Surrogate-model predictions

formula & space group & system & theory & result \\
\hline
4H-SiC & P63mc & Sc on the Si site paired with interstitial Co & ML-estimated HSE06 & binding energy with pair and constituents neutral 3.06 eV \\
monoclinic HfO2 & - & Re on Hf's site next to Se on O's site & ML-HSE06 & association energy for Re_Hf(-3) + Se_O(0) → Re_Hf–Se_O(-3) 1.31 eV \\